Throughout this document, values are a machine-learned model's estimates of what the named functional would produce, not calculations or measurements. Some random noise has been added.

Our estimated HSE06 estimate of the pair binding energy (energy of the isolated neutral defects minus that of the neutral pair) for the Ru-on-Ge substitution paired with substitutional Sr on the Ge site at nearest-neighbour distance in SiGe, ordered as zinc blende (the real alloy is random) is about 0.8 eV.
For the first-neighbour pair formed by an interstitial Cu atom and a single Cr interstitial in germanium, the binding energy (drop in energy from two distant neutral defects to one neutral pair) expected from estimated HSE06 is 0.74 eV.
Checked the estimated HSE06 neutral-pair binding energy for one Cl atom in an interstitial position immediately neighbouring the Cu interstitial in Si and got about -0.3 eV.
With estimated HSE06, the trapping energy (energy released when the neutral cluster binds one more neutral interstitial) for the F_i defect held at a vacancy with one Bi on neighbouring lattice sites in Ge (Fd-3m) is 1.5 eV.
In this work, the binding energy for a single Ni interstitial adjacent to an extra Pt atom between lattice sites in silicon (remark: all defects neutral) at the estimated HSE06 level is about 1.0 eV.
The estimated HSE06 number for the neutral-pair binding energy of silicon containing Sc on a host lattice site and vanadium substituting for Si as nearest neighbours is about 3.1 eV.
The estimated HSE06 prediction for the interstitial trapping energy of an interstitial C atom bound to the vacancy-centred Al3V cluster in germanium (remark: all defects neutral) is 6.0 eV.
Here the interstitial-to-cluster binding energy for the defect in Si (Fd-3m) made by adding the Cr_i defect to a complex of one vacancy and one Sn on adjoining lattice sites (remark: all defects neutral) is given by estimated HSE06 as 2.5 eV.
Applied to a complex of a single Pd atom replacing Ge and one Cd atom in place of a host Ge atom at nearest-neighbour separation in Ge (remark: all defects neutral), estimated HSE06 gives the defect-defect binding energy as 0.7 eV.
The estimated HSE06 functional places the pair binding energy for the nearest-neighbour configuration of Nb occupying one Ge site and an extra W atom between lattice sites in Ge (Fd-3m) (remark: all defects neutral) at about 1.36 eV.
Within the estimated HSE06 approximation, the pair dissociation energy (energy needed to split the neutral pair into isolated neutral defects) for Ta occupying one Si site directly beside a single Pt atom replacing Si in SiGe, ordered as zinc blende (the real alloy is random) takes the value about 1.7 eV.
